{"compound": "Y2C on diamond(001)", "method": "ML-DFT-r2SCAN", "interfacial energy σ [J m-2]": 2.88}
{"compound": "YNi3 on β-Ga2O3(010)", "method": "ML-DFT-r2SCAN", "interfacial energy σ [J m-2]": -0.92}